{"formula": "Ca3GeTe4(021) surface", "sg": "No. 31", "xc": "ML-r2SCAN", "ionization energy [eV]": 4.89}
{"formula": "indium tungsten oxide In2WO6", "sg": "No. 136", "case": "vacant O site, at the allowed chemical potentials that minimize its formation energy", "xc": "ML-r²SCAN with HSE06 band edges", "remark": "further charges may be stable", "midgap formation energy [eV]": -0.80}